Surrogate-model predictions for known or invented materials:

| Compound | Symmetry | Functional | Heat of formation [eV per atom] |
|---|---|---|---|
| Mn5Ga3Ge2 | Cmcm | ML-GGA-PBEsol | -0.04 |
| Zr4Si4Ni3Ag9 | P4/m, no. 83 | ML-r²SCAN | -0.31 |
| Sc2HfAgN | P4/mmm, no. 123 | ML-r²SCAN | -0.95 |
| Na7Pd | P4/nmm, no. 129 | ML-r²SCAN | -0.05 |
| Ta5Nb4Au2 | P-1, no. 2 | ML-r²SCAN | -0.05 |
| ordered GeSe0.5S0.5 | R3m, no. 160 | ML-r²SCAN | -0.23 |
| KBiTa2O7 | I-4m2, no. 119 | ML-r²SCAN | -2.60 |
| ZnCoGe2O6 | Cmmm, no. 65 | ML-r2SCAN+U | -1.70 |
| BaBAsS4 | Pnma, no. 62 | ML-r2SCAN+rVV10 | -1.04 |
| AgVO2(IO3)2 | P21/c, no. 14 | ML-r²SCAN | -0.93 |
| CsIBr2 | Pnma | ML-r2SCAN+rVV10 | -1.13 |
| CsTl2Zn2F7 | I4/mmm, no. 139 | ML-r²SCAN | -2.47 |
| YAg2InO4 | P1, no. 1 | ML-r²SCAN | -1.78 |
| Ba3IrGa | C2/m, no. 12 | ML-r²SCAN | -0.32 |
| Ac3V2Sb(PO4)6 | R3, no. 146 | ML-r2SCAN+U | -2.86 |
| V4N | P312, no. 149 | ML-r²SCAN | -0.61 |
| Cr3Ir | P-1, no. 2 | ML-r²SCAN | -0.07 |
| Y8Bi10Sb3AsP2 | P2/m | ML-r2SCAN+rVV10 | -0.89 |
| PbTiV2O6 | Cmc21, no. 36 | ML-r2SCAN+U | -2.49 |
| TiAg4Te2Mo6O26 | P-1, no. 2 | ML-r²SCAN | -1.73 |
| SrNdCuW3O12 | P-1, no. 2 | ML-r2SCAN+rVV10 | -2.61 |
| Ag3Sb | Pmm2, no. 25 | ML-r2SCAN+rVV10 | 0.07 |
| MoMn5Co6 | Immm, no. 71 | ML-r²SCAN | -0.08 |
| Cd3ZnO4 | Cmmm | ML-r²SCAN | -1.25 |